Estimates, from a fitted model

Columns: ML-estimated atomic volume [Å³]; ML-estimated coefficient of thermal expansion [10⁻⁶/K]
Ag13P4N10Cl3: 15.40, 15.8
Ru7Sr2O8: 12.10, 9.9
BiCsCa: 42.7, 22.8
Sm3SiH3S6Cl4: 21.1, 17.5
Ba8B5ISb10: 33.9, 15.5
Li4BeI3N2F3: 19.72, 31.1
Dy14Nd2B (P42/mnm, #136): 30.0, 11.4
PtOs2Pr2Se9: 22.6, 11.3
F5I4NTeW: 26.2, 26.1
NaSb3Te2O12: 13.56, 13.1
Pd2In2Gd3: 23.3, 13.9
Mn3Fe2Se6O18: 13.68, 13.0
ScNaSiO4: 11.79, 9.4
Zr3H2O7: 10.49, 8.8
FeNa3Ge2O7: 13.54, 12.0
NdO2S (Cmcm, #63): 15.93, 12.3
S17Se5Tl4: 25.5, 24.6
YbNaP4O12: 12.87, 10.8
Al4As3K3O15: 14.76, 12.7
GeAs3O5: 15.62, 20.2
La7O12: 16.30, 14.2
Pt3Pd3Cd2O8: 12.20, 6.3
CdH6O2SNBr: 12.32, 23.1
AlAs2H6NO8: 10.19, 20.2
In5FeSe8: 27.1, 10.3
Y3Ge2: 24.7, 11.8
TbBrTi3O6: 13.58, 11.4
Sr2CoO2Al2Ge2: 17.55, 13.5
Zn7C3: 12.37, 12.7
BH4C6N2OF3: 10.72, 29.6
GdFe4As0.1P11.9: 13.96, 8.7
YSn2Pt2: 21.0, 12.1